A fitted model's guesses (not calculations).

Calculations on an In<sub>0.125</sub>Al<sub>0.25</sub>Ga<sub>0.625</sub>Sb/In<sub>x</sub>Al<sub>1−x</sub>As (x = 0.4375) heterostructure on GaSb(001) with ML-HSE06 + spin-orbit coupling (remark: this method failed a lab check) yield a conduction band offset of In<sub>0.4375</sub>Al<sub>0.5625</sub>As with respect to In<sub>0.125</sub>Al<sub>0.25</sub>Ga<sub>0.625</sub>Sb of -0.43 eV.

With ML-HSE06 + spin-orbit coupling, we obtain for AlAs0.1875P0.1875Sb0.625/Cd0.0625Mg0.9375S on GaAs(001) (remark: this method failed a lab check) a conduction band offset of Cd<sub>0.0625</sub>Mg<sub>0.9375</sub>S with respect to AlAs<sub>0.1875</sub>P<sub>0.1875</sub>Sb<sub>0.625</sub> of 0.25 eV.

Calculations on a Zn<sub>x</sub>Cd<sub>1−x</sub>Se (x = 0.5)/GaAs<sub>1−x</sub>Sb<sub>x</sub> (x = 0.6875) heterostructure on InP(110) with ML-HSE06 + spin-orbit coupling (remark: this method failed a lab check) yield a conduction band offset of GaAs<sub>0.3125</sub>Sb<sub>0.6875</sub> with respect to Zn<sub>0.5</sub>Cd<sub>0.5</sub>Se of 0.42 eV.

With ML-HSE06 + spin-orbit coupling, we obtain for an AlAs<sub>1−x</sub>Sb<sub>x</sub> (x = 0.9375)/AlAs<sub>1−x</sub>Sb<sub>x</sub> (x = 0.875) heterostructure on InP(110) (remark: this method failed a lab check) a conduction band offset of AlAs<sub>0.125</sub>Sb<sub>0.875</sub> with respect to AlAs<sub>0.0625</sub>Sb<sub>0.9375</sub> of 0.01 eV.